InPSe2S2 [P1]; ML-HSE06 hybrid DFT; estimated energy gap: 2.80 eV